{"formula": "single-layer MoS2 contacted by Re(0001)", "xc": "ML-r2SCAN+rVV10", "unrelaxed W_sep [J m-2]": 1.61}
{"formula": "single-layer MoSi2N4 contacted by Ti2CCl2", "xc": "ML-r2SCAN+rVV10", "unrelaxed W_sep [J m-2]": 0.29}
{"formula": "single-layer WSi2N4 contacted by Ni(111)", "xc": "ML-r2SCAN+rVV10", "unrelaxed W_sep [J m-2]": 0.51}
{"formula": "single-layer PtSe2 contacted by 1T-TaSe2", "xc": "ML-r2SCAN+rVV10", "unrelaxed W_sep [J m-2]": 0.29}
{"formula": "single-layer MoS2 contacted by Ti2CCl2", "xc": "ML-r2SCAN+rVV10", "unrelaxed W_sep [J m-2]": 0.30}
{"formula": "single-layer HfS2 contacted by In(101)", "xc": "ML-r2SCAN+rVV10", "unrelaxed W_sep [J m-2]": 0.50}
{"formula": "single-layer MoSSe (Se side down) contacted by MoSi2(110)", "xc": "ML-r2SCAN+rVV10", "unrelaxed W_sep [J m-2]": 0.77}
{"formula": "monolayer GaSe on TiN(110)", "xc": "ML-r2SCAN+rVV10", "unrelaxed W_sep [J m-2]": 1.57}
{"formula": "single-layer PtS2 contacted by TaC(100)", "xc": "ML-r2SCAN+rVV10", "unrelaxed W_sep [J m-2]": 1.27}
{"formula": "single-layer α-In2Se3 (octahedral In down) contacted by HfTe2", "xc": "ML-r2SCAN+rVV10", "unrelaxed W_sep [J m-2]": 0.29}
{"formula": "single-layer GeS contacted by Ta(110)", "xc": "ML-r2SCAN+rVV10", "unrelaxed W_sep [J m-2]": 5.05}
{"formula": "single-layer SnSe contacted by Pb(110)", "xc": "ML-r2SCAN+rVV10", "unrelaxed W_sep [J m-2]": 0.53}
{"formula": "single-layer SnO contacted by VTe2", "xc": "ML-r2SCAN+rVV10", "unrelaxed W_sep [J m-2]": 0.23}
{"formula": "single-layer GeSe contacted by Ti3C2Cl2", "xc": "ML-r2SCAN+rVV10", "unrelaxed W_sep [J m-2]": 0.27}
{"formula": "single-layer BiOCl contacted by Ru(0001)", "xc": "ML-r2SCAN+rVV10", "unrelaxed W_sep [J m-2]": 0.58}
{"formula": "single-layer SnS contacted by Pb(111)", "xc": "ML-r2SCAN+rVV10", "unrelaxed W_sep [J m-2]": 0.47}